Machine-learning estimates, not calculations

* m-HfO2, Mn substituting for Hf paired with a vacant Hf site: ML-HSE06 pair binding energy for a Fermi level at mid-gap -0.43 eV